The following values are all machine-learning estimates of the named functional's results, rather than calculations or measurements. Some random noise has been added.

For one Ti atom in an interstitial position attached to the vacancy-centred Mg3V cluster in germanium, we find the ML-predicted HSE06 incremental binding energy (separate cluster and interstitial minus the combined complex, all neutral) to be 2.82 eV.
According to ML-predicted r2SCAN, the interfacial segregation energy for an extra Ti atom between lattice sites in the interfacial region of Ta/SiGe(110) (remark: an idealized interface) equals -2.4 eV.
The relaxed work of adhesion that ML-predicted r2SCAN+rVV10 assigns to LaScO3(100) (orthorhombic perovskite structure) covered first with F at 0.58 monolayer coverage and then with Al(001) (remark: this method failed a lab check: a work of adhesion's change between two substrates) is 2.0 J/m².
In this work, the solute segregation energy (energy with the dopant at its preferred interface site less that with it in the semiconductor) for C occupying one Si site at the boundary between Si(110) and a film of Mo3Ge (A15) (remark: an idealized interface) at the ML-predicted r2SCAN level is -0.9 eV.
The ML-predicted r2SCAN result for the segregation energy (dopant energy at the best interface site minus that inside the semiconductor) of Sb on a host lattice site placed at the Bi (arsenic type)-on-Si(001) interface (remark: an idealized interface) is -0.97 eV.
The table lists the ML-predicted r2SCAN relaxed work of separation for an overlayer of Tl(0001) on B-ended CuAl2-type W2B(001) with Mn impurities at 1.4e15 cm⁻² at the buried interface (remark: not checked against measurements) as 2.1 J/m2.
